However they are worded, all statements below give machine-learned estimates of the named method's results, not calculations or measurements. Some random noise has been added.

The surrogate r²SCAN+rVV10 data give the impurity-modified work of separation for Ir(111) in contact with β-YF3-structured YF₃(111) across an interface containing 12.6 Cl atoms per square nanometre (remark: this method failed a lab check: a work of adhesion's change between two substrates) as about 0.64 J/m^2.
The binding energy (positive if they attract) (between neutral defects) that surrogate hybrid DFT (HSE06) assigns to the indium-zirconium pair (In_{Al}–Zrᵢ) in alpha-aluminum(III) oxide is about 0.8 eV.
Question: For a pair made of a Ru interstitial and S incorporated on the O sublattice in θ-Al2O3 (C2/m), what is the association energy for neutral defects (positive if bound) in surrogate hybrid DFT (HSE06)? Answer: 0.43 eV.
For the Au(111)/CrB-structured VB(101) interface after the addition of 4.4e14 Cl atoms per square centimetre (remark: this method has passed no lab check, and failed one on pairs that react), the surrogate r²SCAN+rVV10 relaxed adhesion energy (work per area to split the interface, minimized over which surface keeps the impurity) is 0.88 J/m^2.
If you need the segregation energy for a substitutional Sn atom at the Si(100) face beneath a layer of ZrVSi (remark: an idealized interface), surrogate DFT (r2SCAN) gives 0.3 eV.
In surrogate hybrid DFT (HSE06), the E_bind (neutral pair from neutral constituents, isolated defects minus complex) associated with a Sn_Ge-Hfᵢ pair in zinc-blende Si₀.₅Ge₀.₅ (ordered alloy structure) is 0.46 eV.
For one Li atom in an interstitial position at the plane of contact between Ni₃Sn₄ (relaxed from COD 2106093) and Si(100) (remark: an idealized interface), the solute segregation energy (energy with the dopant at its preferred interface site less that with it in the semiconductor) expected from surrogate DFT (r2SCAN) is -0.9 eV.
In surrogate hybrid DFT (HSE06), the complex binding energy for neutral pair from neutral constituents (energy released on pairing) associated with the Pd_i–Pd_C pair in cubic diamond (carbon) is about 4.2 eV.
System: baryte-structured BaSO₄(100) covered first with 7.8 atoms/nm² of Al and then with Au(111) (remark: not checked against measurements); functional: surrogate DFT (r2SCAN); work of adhesion (energy per area to part the interface into relaxed surfaces, leaving the impurity where the energy is lower): about 0.5 J/m^2.
With surrogate hybrid DFT (HSE06), the total cluster binding energy for a single BeS3V defect in diamond-cubic germanium (Fd-3m, cubic) (remark: all defects neutral) is about 7.3 eV.
In the case of an Alᵢ-Scᵢ pair in Si-I, the binding energy for neutral pair from neutral constituents (energy released on pairing) from surrogate hybrid DFT (HSE06) is 1.4 eV.
